Estimates, from a fitted model

Columns: ML-estimated thermal conductivity [W/(cm K)]; ML-estimated Debye temperature [K]
CaDy2P16Ru8: 0.0465 505
La1.96Pr0.04C3.025: 0.0288 348
NbTeO: 0.068 222
Zr0.25Ti0.75CoSb: 0.138 404
KAg3S2: 0.00470 190
RbCa0.94Ba0.06F3: 0.0254 354
NdSmO3 (C2/m): 0.0225 382
SrFBaSbS3: 0.0078 230